# Predictions of a model fitted to DFT for known or invented materials (not simulated directly)

Q: What does an ML model of the study of adsorption in HSE06+D4 (starting from r²SCAN's structures) give for PdOsO4(0 1 0) surface (#65)?
A: The HSE06+D4 adsorption energy of hydrogen is -1.4 eV.

Task: estimate the ML-RPBE result for Ni2Si(10-10) surface (#189).
Answer: H adsorption energy (RPBE) -0.4 eV

Q: What does ML-RPBE give for ReCuSi(11-20) surface (#156)?
A: The N adsorption energy (RPBE) is -0.4 eV.

Q: What does ML-r2SCAN meta-GGA give for Sc2ZrN3(3 0 -1) surface (#10)?
A: The r²SCAN ΔE_ads(H) is 0.0 eV.

Task: estimate the ML-BEEF-vdW, on RPBE's structures result for Pt5Ge(1 0 1) surface (#2).
Answer: E_ads of OH (BEEF-vdW) 0.5 eV

Task: estimate the ML-RPBE result for the (112) surface of CaLaAs2 (P4/nmm).
Answer: H adsorption energy (RPBE) -0.2 eV

Task: estimate the ML-r2SCAN meta-GGA result for MgGa2O4(1 0 0) surface (#11).
Answer: r²SCAN ΔE_ads(N) 3.0 eV

Q: What does ML-RPBE give for CaPt2Al3(3 1 0) surface (#12)?
A: The O adsorption energy (RPBE) is -1.9 eV.

Task: estimate the ML model of the study of adsorption in HSE06 (starting from r²SCAN's structures) result for LuZr4ReN7(1 1 0) surface (#139).
Answer: HSE06 adsorption energy of O -0.6 eV

Task: estimate the ML model of the study of adsorption in HSE06+D4 (starting from r²SCAN's structures) result for the (015) surface of Mn3Pd (Immm).
Answer: energy of adsorption of OH from the D4-corrected HSE06 hybrid functional -1.2 eV

Q: What does ML-RPBE give for the (111) surface of Ni12Au7Ga4 (C2/m)?
A: The CO adsorption energy using the revised PBE functional of Hammer, Hansen and Nørskov is -1.6 eV.

Q: What does ML-RPBE give for Zr5Ru4Ag(1 0 3) surface (#123)?
A: The H adsorption energy (RPBE) is -0.9 eV.

Task: estimate the ML model of the study of adsorption in HSE06+D4 (starting from r²SCAN's structures) result for Cu9Bi5Au6O20(1 1 0) surface (#98).
Answer: energy of adsorption of CO from the D4-corrected HSE06 hybrid functional -1.2 eV

Q: What does ML-RPBE give for the (101) surface of BaSr4BiPt2 (P4/mmm)?
A: The S adsorption energy (RPBE) is -2.4 eV.

Q: What does ML-RPBE give for EuSi9NbGa26O5(0 0 1) surface (#107)?
A: The H adsorption energy (RPBE) is -0.2 eV.

Q: What does ML-RPBE give for Ti2Ga3Sn3Sb5As5(2 0 1) surface (#47)?
A: The O adsorption energy (RPBE) is -0.4 eV.

Task: estimate the ML-RPBE result for Zn18Ni14IrCu11(0001) surface (#166).
Answer: N adsorption energy (RPBE) 0.7 eV

Q: What does ML-RPBE give for the (001) surface of GdAl3 (Pnma)?
A: The F adsorption energy (RPBE) is -1.8 eV.

Task: estimate the ML-RPBE result for Cu2RuAl(1 1 0) surface (#123).
Answer: N adsorption energy (RPBE) -0.1 eV

Q: What does ML-RPBE give for Sr3Sn2O7(1 0 7) surface (#139)?
A: The H adsorption energy (RPBE) is -0.6 eV.

Q: What does ML-RPBE give for NaNb3Te3O17(0 1 1) surface (#72)?
A: The CO adsorption energy using the revised PBE functional of Hammer, Hansen and Nørskov is -0.8 eV.

Q: What does ML-RPBE give for PuNi8(3 0 1) surface (#139)?
A: The H adsorption energy (RPBE) is -0.6 eV.

Q: What does ML-RPBE give for Li2BaPt3(10-10) surface (#191)?
A: The CO adsorption energy using the revised PBE functional of Hammer, Hansen and Nørskov is -2.0 eV.

Task: estimate the ML model of the study of adsorption in HSE06+D4 (starting from r²SCAN+rVV10's structures) result for HfMnGe(10-10) surface (#189).
Answer: HSE06+D4 adsorption energy of sulfur -3.5 eV